Estimates, from a fitted model

ML-estimated E_g [electron-volts]:
B$_{0.006}$In$_{0.994}$As = 0.37
Te2CCl2 = 1.91
Sr$_{4}$Sn$_{2}$MoO$_{8}$F$_{6}$ = 3.71
Al$_{0.39}$Ga$_{0.61}$P = 2.36
NiAg$_{2}$S$_{2}$ = 0.60
InCd4B3O10 = 3.34
Li1.9Na0.1ZrTeO6 = 4.06
RbPtAsS$_{2}$ = 1.69
HMn(SO4)2 = 2.86
CuGa$_{0.33}$In$_{0.67}$Te$_{2}$ = 1.09
Cu$_{2}$CdGeS$_{1.9}$Se$_{2.1}$ = 1.68
KInO2 = 3.81
BaLaNaS$_{3}$ = 3.39
Ag$_{7}$SiSe$_{3.75}$Te$_{1.25}$I = 1.18
CdCu$_{0.15}$Ag$_{0.85}$AsS$_{3}$ = 1.99
Al3SbAs1.8P0.2 = 1.72
Bi$_{0.19}$Sb$_{1.81}$Te$_{3}$ = 0.22
LiMgP$_{0.8}$V$_{0.2}$O$_{4}$ = 3.88
Ba$_{3}$Sn$_{0.45}$Bi$_{2.55}$Se$_{8}$ = 0.79
Mn0.7Zn0.3CN2 = 3.68
Cu$_{2.1}$Zn$_{1.03}$Ge$_{0.378}$Sn$_{0.042}$Si$_{0.54}$Se$_{4}$ [I$\bar{4}$, tetragonal] = 1.61
MoS$_{0.61}$Se$_{1.39}$ = 1.63
Bi0.13Sb1.87Te4Pb = 0.24